# Output of a DFT surrogate for possibly hypothetical materials

At the ML-HSE06 + SOC level, In0.5Ga0.5As0.8125P0.1875/AlAs on a (001) InP substrate (remark: this method failed a lab check) shows a VBO (first layer relative to the second layer) of 0.35 eV.

At the ML-r²SCAN with HSE06 band edges level, the interface between Ni and Ge (001) (remark: this method failed a lab check) shows an n-type Schottky barrier height of 0.59 eV.

According to ML-r²SCAN+rVV10, a-As0.28Te0.24Se0.13S0.35 (remark: a learned potential made the glass) has a Young's modulus E of 16.0 GPa.

At the ML-PBEsol+U level, Mo2Ra3O9 [R-3c] (remark: without LO-TO splitting) shows an ω_max(Γ) of 830 cm^-1.

According to ML-r²SCAN+rVV10 with HSE06 band edges, Ru4Si3 (001) [Pnma] on top of ZnS (110) [F-43m] (remark: this method failed a lab check) has an n-type Schottky barrier height of 1.48 eV.

At the ML-r²SCAN+rVV10 level, Rb3HGeO3 [R-3c] shows a shear modulus of 13.1 GPa.

At the ML-r²SCAN+rVV10 level, KAlF4 (001) [P4/mbm] grown on Sr2Nb5O9 (001) [P4/mmm] (remark: this method failed a lab check) shows a separation work of 0.69 J/m^2.

According to ML-r2SCAN meta-GGA, amorphous As94Ta6 oxide (remark: a learned potential made the glass) has a form. energy of -1.85 eV atom⁻¹.

According to ML-r2SCAN meta-GGA, a NiSc/a-HfO2 gate stack, interfacial oxygen 7 nm⁻² (remark: a learned potential made the glass) has an unrelaxed W_ad of 3.68 J/m^2.

According to ML-HSE06 hybrid DFT, amorphous Se65Sc35 oxide (remark: a learned potential made the glass) has a predicted energy gap including band tails of 4.58 eV.

At the ML model of the study of adsorption in HSE06+D4 (starting from r²SCAN's structures) level, the (101) surface of Cu3B8Pd9 [Cccm] shows an energy change on hydrogen adsorption using the HSE06 hybrid functional with Grimme's D4 dispersion of -0.70 eV.

According to ML-r2SCAN meta-GGA, VAl3O6 [R3] has a static dielectric constant of 12.4.